Surrogate-model predictions

Formula & Method & Remark & Work of separation [J/m²] \\
\hline
I4/mmm Pa(110) on R-3c Zr3O(0001) & surrogate r²SCAN+rVV10 & - & 3.7 \\
Au(001) deposited on Mo-ended Mo2B(001) & surrogate r²SCAN+rVV10 & this method has passed no lab check, and failed one on pairs that react & 3.8 \\
SnSe(010) [Cmcm]/rhombohedral RbDyS2(0001) interface & surrogate r²SCAN+rVV10 & - & 0.2 \\
tetragonal ZrAl3(001)/PbFCl-type LaSF(101) interface & surrogate r²SCAN+rVV10 & this method failed a lab check: work of separation & 1.2 \\
Fm-3m ScAs(100) on C2/c Cu6Sn5(001) & surrogate r²SCAN+rVV10 & - & 1.2 \\
hexagonal Pd2Si(0001)/trigonal Sb2Te(0001) interface & surrogate r²SCAN+rVV10 & - & 1.3 \\
cubic KMgF3(110)/hexagonal AgCoO2(10-10) interface & surrogate r²SCAN+rVV10 & - & 0.6 \\
fluorite-type PrH2(111)/monoclinic Nb2Se(100) interface & surrogate r²SCAN+rVV10 & - & 1.6 \\